Neither calculated nor measured, every value below is a machine-learned model's estimate of what the named method would find. Some random noise has been added.

With exchange and correlation described by surrogate r2SCAN, the interfacial segregation energy (energy at the preferred interface site, taking the semiconductor interior as zero) for Ni at an interstitial site at the buried interface of alpha-FeSi2-covered Si(001) (remark: an idealized interface) is about -1.6 eV.
Modelling the Hf5Si3/Si(111) heterointerface hosting the Ga_Si substitutional defect (remark: an idealized interface) with surrogate r2SCAN, one finds that the segregation energy (dopant energy at the best interface site minus that inside the semiconductor) is -0.97 eV.
At the surrogate r2SCAN level, the segregation energy per dopant atom for Cl at an interstitial site at the plane of contact between NiP (relaxed from COD 1537574) and Si(110) (remark: an idealized interface) is -1.6 eV.
When a substitutional Te atom at an interface site in the HfSi/SiGe(110) stack (remark: an idealized interface) is treated with surrogate r2SCAN, the dopant segregation energy is -2.1 eV.
If you need the segregation energy (dopant energy at the best interface site minus that inside the semiconductor) for the VGe2/SiGe(110) interface with an extra B atom between lattice sites (remark: an idealized interface), surrogate r2SCAN gives -3.3 eV.
System: one vanadium atom in an interstitial position at the plane of contact between Pd2As (relaxed from COD 9012381) and Si(001) (remark: an idealized interface); functional: surrogate r2SCAN; dopant segregation energy (best interface site relative to the semiconductor interior, negative if the interface is preferred): -2.1 eV.
In surrogate r2SCAN, the interfacial dopant segregation energy associated with an interstitial vanadium atom at the interface between Ru2Si and SiGe(110) (remark: an idealized interface) is -2.5 eV.
